Surrogate-model predictions

{"compound": "YB4 (100) [P4/mbm] on TiSe2 (0001) [P-3m1]", "method": "ML-predicted r2SCAN+rVV10", "work of separation W_sep [J/m²]": 1.28}
{"compound": "Ti (0001) [P6_3/mmc] on Ta2N (0001) [P-31m]", "method": "ML-predicted r2SCAN+rVV10", "work of separation W_sep [J/m²]": 5.7}
{"compound": "K2SnCl6 (100) [Fm-3m] on Ag2BaGeS4 (001) [I-42m]", "method": "ML-predicted r2SCAN+rVV10", "work of separation W_sep [J/m²]": 0.34}
{"compound": "Pm-3n Mo3Si(100) on Fm-3m Ni(110)", "method": "ML-predicted r2SCAN+rVV10", "work of separation W_sep [J/m²]": 4.87}
{"compound": "TaSi2 (10-10) [P6_422] on Sc2Te3 (001) [Fddd]", "method": "ML-predicted r2SCAN+rVV10", "remark": "this method failed a lab check: work of separation", "work of separation W_sep [J/m²]": 1.34}
{"compound": "Li (110) [Im-3m] on K2HgO2 (110) [I4/mmm]", "method": "ML-predicted r2SCAN+rVV10", "remark": "this method failed a lab check: work of separation", "work of separation W_sep [J/m²]": 2.24}
{"compound": "Pm-3m HfRu(100) on I4/mcm Ta2B(101)", "method": "ML-predicted r2SCAN+rVV10", "work of separation W_sep [J/m²]": 5.47}
{"compound": "Au (111) [Fm-3m] on Nb3B2 (110) [P4/mbm]", "method": "ML-predicted r2SCAN+rVV10", "work of separation W_sep [J/m²]": 4}
{"compound": "Cu (100) [Fm-3m] on NbGa3 (101) [I4/mmm]", "method": "ML-predicted r2SCAN+rVV10", "work of separation W_sep [J/m²]": 2.97}
{"compound": "LaNbO4 (110) [C2/c] on BaCO3 (001) [Pnma]", "method": "ML-predicted r2SCAN+rVV10", "work of separation W_sep [J/m²]": 1.2}
{"compound": "TmAu (110) [Pm-3m] on GeTe (100) [Fm-3m]", "method": "ML-predicted r2SCAN+rVV10", "remark": "this method failed a lab check: work of separation", "work of separation W_sep [J/m²]": 1.69}
{"compound": "MoO2 (100) [P4_2/mnm] on CoAl (100) [Pm-3m]", "method": "ML-predicted r2SCAN+rVV10", "work of separation W_sep [J/m²]": 3.21}
{"compound": "PbTe (100) [Fm-3m] on Ca2Si (100) [Pnma]", "method": "ML-predicted r2SCAN+rVV10", "work of separation W_sep [J/m²]": 0.89}
{"compound": "Fm-3m LaSb(100) on Fd-3m ZrMo2(111)", "method": "ML-predicted r2SCAN+rVV10", "work of separation W_sep [J/m²]": 2.44}
{"compound": "GdTaO4 (001) [P2/c] on FeS2 (100) [Pa-3]", "method": "ML-predicted r2SCAN+rVV10", "work of separation W_sep [J/m²]": 1.65}
{"compound": "Pm-3m FeNi3(111) on Cmcm ZrSi2(010)", "method": "ML-predicted r2SCAN+rVV10", "work of separation W_sep [J/m²]": 4.73}
{"compound": "FePt (001) [P4/mmm] on CdSnAs2 (100) [I-42d]", "method": "ML-predicted r2SCAN+rVV10", "remark": "this method failed a lab check: work of separation", "work of separation W_sep [J/m²]": 2.32}
{"compound": "AlTi4N3 (0001) [P6_3/mmc] on ZrTe (11-20) [P-6m2]", "method": "ML-predicted r2SCAN+rVV10", "work of separation W_sep [J/m²]": 2.91}
{"compound": "BaCu2S2 (101) [Pnma] on RbHoS2 (0001) [R-3m]", "method": "ML-predicted r2SCAN+rVV10", "work of separation W_sep [J/m²]": 0.61}
{"compound": "PdTe (10-11) [P6_3/mmc] on SrCaGe (001) [Pnma]", "method": "ML-predicted r2SCAN+rVV10", "remark": "this method failed a lab check: work of separation", "work of separation W_sep [J/m²]": 1.51}
{"compound": "Rh2P (110) [Fm-3m] on Si (110) [Fd-3m]", "method": "ML-predicted r2SCAN+rVV10", "remark": "this method failed a lab check: work of separation", "work of separation W_sep [J/m²]": 3.43}
{"compound": "Cmcm Nb2B3(010) on Fm-3m Pd(110)", "method": "ML-predicted r2SCAN+rVV10", "work of separation W_sep [J/m²]": 4.79}
{"compound": "SiO2 (101) [I-42d] on LiNbO2 (0001) [P6_3/mmc]", "method": "ML-predicted r2SCAN+rVV10", "work of separation W_sep [J/m²]": 1.31}
{"compound": "SrRuO3 (010) [Pnma] on LiOH (001) [P4/nmm]", "method": "ML-predicted r2SCAN+rVV10", "remark": "this method failed a lab check: work of separation", "work of separation W_sep [J/m²]": 0.84}
{"compound": "YPt2 (111) [Fd-3m] on LaMg2 (111) [Fd-3m]", "method": "ML-predicted r2SCAN+rVV10", "work of separation W_sep [J/m²]": 3.26}
{"compound": "C2/m CoGe(100) on I4/mmm MoSi2(001)", "method": "ML-predicted r2SCAN+rVV10", "work of separation W_sep [J/m²]": 3.03}
{"compound": "Cmcm NiB(010) on P63/mmc YSF(10-10)", "method": "ML-predicted r2SCAN+rVV10", "remark": "this method failed a lab check: work of separation", "work of separation W_sep [J/m²]": 0.57}
{"compound": "PtGe2 (110) [Pnnm] on Sc2C (0001) [P-3m1]", "method": "ML-predicted r2SCAN+rVV10", "work of separation W_sep [J/m²]": 2.84}
{"compound": "Al (111) in contact with SrO (001) (rock salt structure)", "method": "ML-predicted r2SCAN+rVV10", "remark": "this method failed a lab check: a work of adhesion's change between two substrates", "work of separation W_sep [J/m²]": 0.99}
{"compound": "SrTl (111) [Pm-3m] on Ca (111) [Fm-3m]", "method": "ML-predicted r2SCAN+rVV10", "work of separation W_sep [J/m²]": 1.29}
{"compound": "Ca2PI (0001) [R-3m] on MnO (100) [Fm-3m]", "method": "ML-predicted r2SCAN+rVV10", "work of separation W_sep [J/m²]": 0.26}
{"compound": "Cu2ZnSnS4 (100) [I-4] on MgSe (100) [Fm-3m]", "method": "ML-predicted r2SCAN+rVV10", "work of separation W_sep [J/m²]": 0.36}